Crystal; Space group; System; Method; Remark; Result
orthorhombic CuRbSe₄; P2₁2₁2₁; H at an interstitial site; ML-r²SCAN+rVV10 with HSE06 band edges; further charges may be stable; (+1/0) level relative to the valence band maximum 0.63 eV
CsPbF₃(110) on an InSe(0001) [P6̄m2] substrate; -; -; ML-r²SCAN+rVV10; this method failed a lab check; work of separation W_sep 0.19 J/m^2
Fdd2 Sr3As4(010) on P61 In2Se3(10-10); -; -; ML-r²SCAN+rVV10 with HSE06 band edges; -; ΔE_v (Sr₃As₄ relative to In₂Se₃) 0.96 eV
monoclinic DyNGe₂; P2₁/m; -; ML-DFT (r2SCAN); -; intraband plasma frequency 3.39 eV